Approximate values: calculated results with some random noise added.

Estimated migration energy barrier Em parallel to the (0 0 1) plane for interstitial Zn diffusion in bulk 2H-MoS2 (neutral) (approximate DFT-r2SCAN): 0.9 eV.
Within approximate DFT-HSE06, the 3D migration barrier for interstitial S diffusion in ZnSe (neutral) comes to 0.34 eV.
According to approximate DFT-r2SCAN, the 3D migration barrier for interstitial In diffusion in 3C-SiC (+3 charge state) equals about 3.39 eV.
Evaluating the 3D migration barrier for migration of the Fe_Sc–V_Sc pair in bixbyite Sc2O3 (-3 charge state, unpaired electrons: 5) with approximate DFT-HSE06 gives about 2.49 eV.
The approximate DFT-HSE06 number for the 3D migration barrier of interstitial Au diffusion in GaP (-1 charge state) is about 1.35 eV.
Method: approximate DFT-r2SCAN; property: 3D migration barrier; structure: interstitial Au diffusion in bixbyite In2O3 (+1 charge state); value: 0.98 eV.
With approximate DFT-HSE06, the migration energy barrier Em parallel to the (0 0 1) plane for migration of the F_O–V_O pair in wurtzite BeO (+1 charge state) (remark: At the highest saddle the closed shell isn't the lowest electronic state) is about 4.8 eV.
According to approximate DFT-HSE06, the 3D migration barrier for interstitial Zr diffusion in bixbyite Sc2O3 (+2 charge state) equals 2.12 eV.
The predicted E_mig along [0 0 1] for interstitial Ge diffusion in β-Si3N4 (neutral), using approximate DFT-HSE06, is about 0.18 eV.
Estimated 3D migration barrier for interstitial Sb diffusion in bixbyite Y2O3 (-1 charge state) (approximate DFT-r2SCAN): 1.40 eV.
The short answer is that the approximate DFT-HSE06 3D migration barrier for vanadium migration by the interstitial mechanism in In2O3 (Ia-3, bixbyite, charge +5) is about 1.3 eV.
